Machine-learning estimates, not calculations

Q: What does estimated HSE06 give for the Cu-on-Ga substitution adjacent to an extra O atom between lattice sites in β-Ga2O3 (C2/m)?
A: The binding energy with pair and constituents neutral is 1.04 eV.

Task: estimate the estimated HSE06 result for the P_Al-V_Al pair in α-Al2O3.
Answer: binding energy when E_F lies at the valence band's top -0.65 eV

Task: estimate the ML-estimated HSE06 result for substitutional Y on the Hf site and an extra Ni atom between lattice sites side by side in baddeleyite-type HfO2.
Answer: complex binding energy for total charge 0 0.44 eV

Task: estimate the ML-estimated HSE06 result for a nearest-neighbor pair of an extra, interstitial Na atom and F substituting for N in wurtzite GaN (P63mc).
Answer: binding energy with the Fermi level at the valence band's top -1 eV